{"compound": "AlCuSiSe₄", "space_group": "I4̄", "system": "(312) slab, from the bulk band edges", "method": "ML-r2SCAN+rVV10", "ionisation energy [eV]": 6.00}
{"compound": "BeAs₂", "space_group": "P2₁/c", "system": "(100) slab, from the bulk band edges", "method": "ML-DFT-HSE06", "ionisation energy [eV]": 4.93}
{"compound": "La3MoO6(GaO3)", "space_group": "P63", "system": "(10-10) surface, from the bulk band edges", "method": "ML-DFT-HSE06", "ionisation energy [eV]": 7.41}
{"compound": "K3ZnH5", "space_group": "I4/mcm", "system": "(100) surface, from the bulk band edges", "method": "ML-DFT-HSE06", "ionisation energy [eV]": 4.12}
{"compound": "ZnTe₂", "space_group": "Pa3̄", "system": "(210) slab, from the bulk band edges", "method": "ML-DFT-HSE06", "ionisation energy [eV]": 5.08}
{"compound": "Mn2Cu(SiO4)2·6H2O", "space_group": "P21/c", "system": "(001) surface, from the bulk band edges", "method": "ML-DFT-r2SCAN", "ionisation energy [eV]": 5.26}
{"compound": "Bi₂Am₃La₃CaO₁₄", "space_group": "C2/c", "system": "(110) slab, from the bulk band edges", "method": "ML-DFT-HSE06", "ionisation energy [eV]": 4.35}
{"compound": "NaZn(TeO4)F", "space_group": "Pnma", "system": "(100) surface, from the bulk band edges", "method": "ML-DFT-HSE06", "ionisation energy [eV]": 8.54}